Estimated by a model fitted to DFT

Q: What does surrogate r²SCAN+rVV10 give for a cubic HoTl (100)/tetragonal CuInS2 (110) stack (remark: this method failed a lab check: work of separation)?
A: The work of separation is 2.5 J/m².

Q: What does surrogate r²SCAN+rVV10 give for a CsCl-type PrHg (111)/hexagonal PbI2 (0001) stack (remark: this method failed a lab check: work of separation)?
A: The work of separation is 1.11 J/m².

Q: What does surrogate r²SCAN+rVV10 give for a hexagonal MoS2 (0001)/perovskite YScO3 (100) stack?
A: The work of separation is 0.43 J/m².

Task: estimate the surrogate r²SCAN+rVV10 result for I41/amd LuPO4(110) on I41/amd HfSiO4(110).
Answer: work of separation 1.43 J/m²

Q: What does surrogate r²SCAN+rVV10 give for P-62m Pd2Si(0001) on P63/mmc Zr2N2S(0001) (remark: this method failed a lab check: work of separation)?
A: The work of separation is 1.84 J/m².

Task: estimate the surrogate r²SCAN+rVV10 result for Fm-3m PrH2(111) on P6/mmm CoSn(0001).
Answer: work of separation 2.46 J/m²

Q: What does surrogate r²SCAN+rVV10 give for a hexagonal Ta4AlC3 (0001)/orthorhombic V2MoO8 (010) stack (remark: this method failed a lab check: work of separation)?
A: The work of separation is 3.89 J/m².

Task: estimate the surrogate r²SCAN+rVV10 result for an orthorhombic ScSi (001)/cubic SrTiO3 (100) stack (remark: this method failed a lab check: work of separation).
Answer: work of separation 1.55 J/m²